However they are worded, all statements below give machine-learned estimates of the named method's results, not calculations or measurements. Some random noise has been added.

As for a Cr interstitial defect neighboring the Te vacancy in ZnTe (F-43m), the binding energy (positive if they attract) (between neutral defects) with surrogate HSE06 comes out at 1.70 eV.
In the case of La on Ge(001) with one S atom in an interstitial position at the interface (remark: an idealized interface), the interfacial segregation energy (energy at the preferred interface site, taking the semiconductor interior as zero) from surrogate r²SCAN is about -4.57 eV.
For the N_{O}–Au_{Si} center in O4SiZr (No. 141), the binding energy (positive if they attract) (between neutral defects) expected from surrogate HSE06 is 1.2 eV.
For N on O's site next to Sn on Al's site in α-Al2O3 (R-3c), we find the surrogate HSE06 binding energy (positive if they attract) (between neutral defects) to be 5.9 eV.
Surrogate HSE06 predicts the binding energy of the complex (neutral defects, energy released on pairing) for V<sub>Ge</sub>-Ti<sub>Ge</sub> in Ge to be 2.1 eV.
At the surrogate r²SCAN level, the relaxed adhesion energy (work per area to split the interface, minimized over which surface keeps the impurity) for the TiN(001)/MnP-structured NiGe(210) interface after the addition of an amount of Cl equivalent to 0.42 ML (remark: not checked against measurements) is about 0.4 J/m2.
Next is the Al-on-Si substitution at the Si(001) face beneath a layer of PtZn (remark: an idealized interface), where surrogate r²SCAN puts the segregation energy per dopant atom at about -1.8 eV.
Within the surrogate r²SCAN approximation, the interface segregation energy (referenced to the dopant inside the semiconductor, negative if the best interface site attracts it) for the Mo_i defect at the interface that Si(111) forms with WGe2 (remark: an idealized interface) takes the value -2.1 eV.
For one Bi atom in place of a host Si atom at the interface that SiGe(001) forms with ZrC (remark: an idealized interface), we find the surrogate r²SCAN segregation energy per atom (most stable interface position minus a position inside the semiconductor) to be -2.0 eV.
For the PCV complex in diamond-cubic Ge (Fd-3m) (remark: all defects neutral), the cumulative binding energy expected from surrogate HSE06 is 1.8 eV.
Evaluating the pairing energy (energy cost of separating the pair) for neutral defects for a vacancy on the O sublattice neighboring substitutional Ba on the Zr site in HfZrO4 (Pc, No. 7, compositionally ordered alloy) with surrogate HSE06 gives about 6.5 eV.
If you need the pair binding energy for neutral pair from neutral constituents (positive if bound) for germanium at the titanium position adjacent to palladium at the titanium position in anatase (TiO2), surrogate HSE06 gives about 0.8 eV.
This section concerns a Wᵢ-Bᵢ pair in α-SnO (No. 129), whose pairing energy (isolated defects minus complex) for neutral pair from neutral constituents in surrogate HSE06 is about 0.7 eV.
For the Sb3BV cluster in diamond-cubic germanium, the cluster binding energy (isolated neutral vacancy and dopants minus the neutral cluster) at the surrogate HSE06 level of theory is about 4.3 eV.
In this work, the interface segregation energy for Bi substituting for Ge at the boundary between Ge(111) and a film of PtSi (MnP type) (remark: an idealized interface) at the surrogate r²SCAN level is -1.3 eV.
Note that the surrogate r²SCAN impurity-modified work of separation for HfO2(-111) (baddeleyite type) coated with Ru(0001), with H at an areal density of 6.9 nm^-2 at the boundary (remark: not checked against measurements) is 0.7 J/m2.
